triclinic CoFe2(PO4)2(OH)2·8H2O (space group No. 2)
functional: ML-hybrid DFT (HSE06)
predicted bandgap: 3.52 eV

SrCaZr2N2S2F2 (space group Pmm2)
functional: ML-G0W0 with spin-orbit coupling
predicted bandgap: 3.04 eV

monoclinic Na2O3Pt (space group No. 12)
functional: ML-hybrid DFT (HSE06)
predicted bandgap: 3.44 eV

AgZn2GaO4 (space group I-42m)
functional: ML-hybrid DFT (HSE06)
predicted bandgap: 1.55 eV

rhombohedral ordered As2Te1.5S1.5 (space group No. 160)
functional: ML-hybrid DFT (HSE06)
predicted bandgap: 0.82 eV

triclinic GdO4Zr (space group No. 2)
functional: an ML model of an optimally tuned hybrid with spin-orbit coupling
predicted bandgap: 5.79 eV

monoclinic Cl4MnSr (space group No. 13)
functional: ML-hybrid DFT (HSE06)
predicted bandgap: 5.57 eV

tetragonal AcKS2 (space group No. 141)
functional: ML-hybrid DFT (HSE06)
predicted bandgap: 3.64 eV

trigonal CoFeGe2 (space group No. 162)
functional: ML-hybrid DFT (HSE06)
predicted bandgap: 0.00 eV

KMgIr(PO4)2 (space group P21/c)
functional: ML-hybrid DFT (HSE06)
predicted bandgap: 4.02 eV

Pr3Cu3Sb4 (space group I-43d)
functional: ML-HSEsol
remark: 4f levels left out
predicted bandgap: 0.51 eV

monoclinic BaO4Pu (space group No. 12)
functional: ML-hybrid DFT (HSE06)
predicted bandgap: 2.02 eV

orthorhombic CuGe6Tb2 (space group No. 38)
functional: ML-hybrid DFT (HSE06)
remark: 4f levels left out
predicted bandgap: 0.00 eV

monoclinic C4PdTl2 (space group No. 12)
functional: ML-GW (G₀W₀@r2SCAN)
predicted bandgap: 1.29 eV

monoclinic H34C24S7N6O4 (space group No. 4)
functional: ML-hybrid DFT (HSE06)
predicted bandgap: 3.35 eV

monoclinic B3S3Se8TeTl9 (space group No. 11)
functional: ML-hybrid DFT (HSE06)
predicted bandgap: 1.43 eV

monoclinic As2H2KO8Sc (space group No. 15)
functional: ML-hybrid DFT (HSE06)
predicted bandgap: 6.14 eV

monoclinic F48Hg4Mn21Sr4 (space group No. 8)
functional: ML-hybrid DFT (HSE06)
predicted bandgap: 1.37 eV

tetragonal AlLi2S4Y (space group No. 121)
functional: ML-hybrid DFT (HSE06)
predicted bandgap: 3.13 eV

Cs2BaNa2CdS4 (space group P1)
functional: ML-hybrid DFT (HSE06)
predicted bandgap: 3.34 eV

triclinic Cr4Na6O18U (space group No. 2)
functional: ML-hybrid DFT (HSE06)
predicted bandgap: 3.81 eV

rhombohedral AlAu4Sc2Zn (space group No. 160)
functional: ML-hybrid DFT (HSE06)
predicted bandgap: 0.00 eV

monoclinic Ge2NaP3 (space group No. 15)
functional: ML-hybrid DFT (HSE06)
predicted bandgap: 1.41 eV

Zn2Sc3AsS8 (space group R-3m)
functional: ML-hybrid DFT (HSE06)
predicted bandgap: 1.63 eV